In(101)/monolayer InSe junction by ML-r2SCAN+rVV10 with HSE06 band edges (remark: this method failed a lab check) -> electron barrier height 0.11 eV
ZrC(100)/monolayer WSSe (S side down) junction by ML-r2SCAN+rVV10 with HSE06 band edges (remark: this method failed a lab check) -> electron barrier height 0.20 eV
monolayer InSe on NbN(100) by ML-r2SCAN+rVV10 with HSE06 band edges (remark: this method failed a lab check) -> electron barrier height 0.27 eV
Ru(112̄0)/monolayer SnS₂ junction by ML-r2SCAN+rVV10 with HSE06 band edges (remark: this method failed a lab check) -> electron barrier height 0.73 eV
Ag(110)/monolayer GaTe junction by ML-r2SCAN+rVV10 with HSE06 band edges (remark: this method failed a lab check) -> electron barrier height 0.39 eV
IrTe₂/monolayer PtSe₂ junction by ML-r2SCAN+rVV10 with HSE06 band edges (remark: this method failed a lab check) -> electron barrier height 0.81 eV
Zn(0001)/monolayer PtSe₂ junction by ML-r2SCAN+rVV10 with HSE06 band edges (remark: this method failed a lab check) -> electron barrier height 0.61 eV
monolayer HfSe2 on Ni(100) by ML-r2SCAN+rVV10 with HSE06 band edges (remark: this method failed a lab check) -> electron barrier height 0.25 eV
Ta₂Se/monolayer MoSSe (Se side down) junction by ML-r2SCAN+rVV10 with HSE06 band edges (remark: this method failed a lab check) -> electron barrier height 0.41 eV
monolayer SnSe on W(110) by ML-r2SCAN+rVV10 with HSE06 band edges (remark: this method failed a lab check) -> electron barrier height 0.74 eV
Sn(100)/monolayer h-BN junction by ML-r2SCAN+rVV10 with HSE06 band edges (remark: this method failed a lab check) -> electron barrier height 2.83 eV
Ti₂CCl₂/monolayer MoS₂ junction by ML-r2SCAN+rVV10 with HSE06 band edges (remark: this method failed a lab check) -> electron barrier height 0.56 eV
Pd(111)/monolayer ZrS₃ junction by ML-r2SCAN+rVV10 with HSE06 band edges (remark: this method failed a lab check) -> electron barrier height 0.43 eV
Y(0001)/monolayer phosphorene junction by ML-r2SCAN+rVV10 with HSE06 band edges (remark: this method failed a lab check) -> electron barrier height 0.70 eV
Ag(111)/monolayer ZrNCl junction by ML-r2SCAN+rVV10 with HSE06 band edges (remark: this method failed a lab check) -> electron barrier height 0.12 eV
monolayer SnS2 on Pd(111) by ML-r2SCAN+rVV10 with HSE06 band edges (remark: this method failed a lab check) -> electron barrier height 0.38 eV
Os(101̄0)/monolayer GaTe junction by ML-r2SCAN+rVV10 with HSE06 band edges (remark: this method failed a lab check) -> electron barrier height 0.85 eV
Zn(101̄0)/monolayer PtSe₂ junction by ML-r2SCAN+rVV10 with HSE06 band edges (remark: this method failed a lab check) -> electron barrier height 0.74 eV
monolayer ZrSe2 on TiN(110) by ML-r2SCAN+rVV10 with HSE06 band edges (remark: this method failed a lab check) -> electron barrier height 0.21 eV
Tl(101̄0)/monolayer SnS junction by ML-r2SCAN+rVV10 with HSE06 band edges (remark: this method failed a lab check) -> electron barrier height 0.66 eV
Pb(111)/monolayer PbI₂ junction by ML-r2SCAN+rVV10 with HSE06 band edges (remark: this method failed a lab check) -> electron barrier height -0.30 eV
CoSi₂(111)/monolayer SnO junction by ML-r2SCAN+rVV10 with HSE06 band edges (remark: this method failed a lab check) -> electron barrier height 1.58 eV
Nb₂CS₂/monolayer SnSe junction by ML-r2SCAN+rVV10 with HSE06 band edges (remark: this method failed a lab check) -> electron barrier height 1.57 eV
TiTe₂/monolayer MoSSe (Se side down) junction by ML-r2SCAN+rVV10 with HSE06 band edges (remark: this method failed a lab check) -> electron barrier height 1.32 eV